Estimates, from a fitted model

Columns: ML-estimated enthalpy of formation from the elements [eV/atom]; ML-estimated atomic volume [Å³]
SrH$_{5}$BrO$_{3}$ is -1.55 11.71
B$_{4}$Cd$_{9}$O$_{24}$Se$_{3}$ is -1.59 12.54
AlCsH$_{4}$ is -0.31 19.84
KHgCl3 is -1.40 28.2
K$_{4}$TaCl$_{3}$O$_{9}$ is -1.25 17.65
SeI is 0.02 35.6
Bi$_{3}$Ni$_{2}$Pt$_{2}$Se$_{3}$F$_{15}$ is -1.75 15.85
ISeCl [P6$_{3}$mc] is -0.15 33.3
Ta$_{3}$Cl$_{10}$ is -1.45 23.8
Li$_{2}$PdCl$_{4}$ [P4/mmm] is -1.52 21.3
Ag$_{4}$Re$_{6}$S$_{11}$ is -0.41 18.92
AlBi7O9Se3 is -1.31 18.21
CuW3Cl14 is -0.96 24.5
Pr$_{4}$Ga$_{3}$ is -0.60 27.4
ZnPO is -1.20 14.73
ordered Cs$_{0.5}$K$_{0.5}$F is -2.92 22.5